Approximate values from a learned model for real and hypothetical materials (not first-principles results):

Sc6TeO12 (No. 148), Te vacancy defect, growth conditions giving the lowest defect formation energy; ML-r²SCAN with HSE06 band edges (remark: further charges may be stable); formation energy with Fermi level in mid gap 7.95 eV
Mg3HgO4 (No. 31), I substitutional on O; an ML model of the study of a defect (r²SCAN, against HSE06's band edges) (remark: further charges may be stable); defect's formation energy in mid-gap, under the growth that favours it 2.84 eV
CdAl2Te4 (I-4), Si on Cd's site, in the growth that favours it most; ML-r²SCAN+rVV10 with HSE06 band edges (remark: further charges may be stable); formation energy with Fermi level in mid gap 1.36 eV
MgSe (P63mc), As on Se's site, in the growth that favours it most; ML-r²SCAN+rVV10 with HSE06 band edges (remark: further charges may be stable); formation energy with Fermi level in mid gap 1.18 eV
Ga4SbAs3 (No. 215), Sb vacancy defect, growth conditions giving the lowest defect formation energy; ML-r²SCAN+rVV10 with HSE06 band edges (remark: further charges may be stable); formation energy with Fermi level in mid gap 2.54 eV
Ho3CuGeSe7 (P63), Zr on Ho's site, in the growth that favours it most; ML-r²SCAN with HSE06 band edges (remark: further charges may be stable); formation energy with Fermi level in mid gap 0.85 eV
HgCd15Be8O24 (No. 1), Cd vacancy defect, growth conditions giving the lowest defect formation energy; ML-r²SCAN with HSE06 band edges (remark: further charges may be stable); formation energy with Fermi level in mid gap 3.15 eV
CaMgGe (No. 62), As substitutional on Ge, growth conditions giving the lowest defect formation energy; ML-r²SCAN with HSE06 band edges (remark: further charges may be stable); formation energy with Fermi level in mid gap 0.33 eV
BGaAlSb3 (No. 44), Sb vacancy defect, growth conditions giving the lowest defect formation energy; ML-r²SCAN+rVV10 with HSE06 band edges (remark: further charges may be stable); formation energy with Fermi level in mid gap 2.75 eV
Ga4SnO8 (No. 12), H interstitial; an ML model of the study of a defect (r²SCAN, against HSE06's band edges) (remark: further charges may be stable); defect's formation energy in mid-gap, under the growth that favours it -0.32 eV
Ti3W2O12 (No. 60), vanadium substitutional on W; an ML model of the study of a defect (r²SCAN, against HSE06's band edges, with one trapped carrier's self-interaction removed) (remark: further charges may be stable); defect's formation energy in mid-gap, under the growth that favours it 1.15 eV
InAsS4 (No. 82), vanadium substitutional on In, growth conditions giving the lowest defect formation energy; ML-r²SCAN+rVV10 with HSE06 band edges (remark: further charges may be stable); formation energy with Fermi level in mid gap 0.94 eV